These calculated values have been blurred a little, so none is exact.

The approximate HSE06 prediction for the metastable transition level above valence band (+1/0) of S on P's site next to interstitial H in zinc-blende GaP (F-43m) is about 0.36 eV.
The approximate HSE06 transition level above valence band (0/-2) for fluorine replacing oxygen paired with nitrogen replacing oxygen in α-Al2O3 (R-3c, #167) is 7.88 eV.
When interfacial Br_i in Si0.5Ge0.5/Si(111) (1.95×10¹⁴ per cm²) (remark: another sort of site lies lower; the alloy is an ordered stand-in) is treated with approximate HSE06, the segregation energy (from the interior of Si0.5Ge0.5) is -0.01 eV.
Within the approximate HSE06 + spin-orbit coupling approximation, the electron barrier from the first layer into the second for GaN/Al0.375Ga0.625N on In0.3125Al0.6875N(10−10) takes the value 0.3 eV.
With the approximate r²SCAN+rVV10 with HSE06 band edges functional, the electron barrier for Pm-3m LaPd3(100) on R-3m KSmS2(10-14) (remark: this method failed a lab check: a barrier's change between two metals on one substrate; 4f levels left out) works out to about 1.66 eV.
For the segregation energy per defect for a Σ7(123) grain boundary in Ir with substitutional Cl at the tight site, the approximate r²SCAN (Ansatz, relaxing) value is -1.55 eV.
When the Be-on-Al or Be-on-Ga substitutional defect at the interface of Al0.25Ga0.75As on (001) GaAs (1.56×10¹⁴ per cm²) is treated with approximate HSE06, the partition energy (inside Al0.25Ga0.75As less inside GaAs) is 0.1 eV.
For the Ba2SnO4(001)/PbCl2(100) heterointerface, we find the approximate r²SCAN+rVV10 with HSE06 band edges conduction offset (film less substrate) to be 3.57 eV.
Approximate r²SCAN with HSE06 band edges hole barrier for an YC2/6H-SiC(0001) stack (remark: this method failed its lab check): about 2.21 eV.
Property: energy relative to the main interface site (in place of Ge, in the first atomic layer of Ge); system: Si in place of Ge at the interface of GaAs on Ge(001) (1.55×10¹⁴ per cm²); approximate r2SCAN value: about -0.01 eV.
[approximate HSE06 + spin-orbit coupling] The hole barrier from the first layer into the second for GaP0.1875Sb0.8125/InAs on InAs(001) is 0.60 eV.
For C substituting for Ge or Si at the Si/Si0.75Ge0.25(001) interface (1.66×10¹⁴ per cm²) (remark: the alloy is an ordered stand-in), we find the approximate HSE06 shift of the band offsets (Si less Si0.75Ge0.25) to be -0.02 eV.
The approximate r2SCAN result for the transition level above valence band (+1/0) of niobium replacing hafnium paired with hydrogen at an interstitial site in monoclinic HfO2 is about 3.0 eV.
Approximate r2SCAN puts the transition level above valence band (+1/0) for Ti on Hf's site next to interstitial Li in monoclinic HfO2 (P21/c) at 2.72 eV.
As for a crystalline Re/amorphous Al2O3 stack, with 4.5 interfacial O atoms per nm² (remark: a learned potential made the glass), the unrelaxed work of separation with approximate r2SCAN comes out at about 1.46 J/m².
The value we adopt for the approximate r²SCAN+rVV10 with HSE06 band edges valence offset (film less substrate) of the Sr2PdO3(001)/PbClF(001) heterointerface is 3.44 eV.
Q: What is the approximate HSE06 migration barrier (within the (0 0 1) plane) for vacancy-mediated fluorine diffusion on the oxygen sublattice in BeO (P63mc, #186, wurtzite, 3+ charge state) (remark: The guest and the vacancy have formal charges of one sign, so they may repel, and be kept together only by the definition)? A: about 2.3 eV.
For Ir with Mn in solid solution (850 K), the free energy of segregation to grain boundaries at the approximate r2SCAN level of theory is about -0.3 eV.
